In2BaP2 (space group P2/m) by ML-r2SCAN+rVV10 → electron effective mass 0.260 electron masses
Cu2V2O7 (space group C2/m) by ML-r2SCAN+U → electron effective mass 3.2 electron masses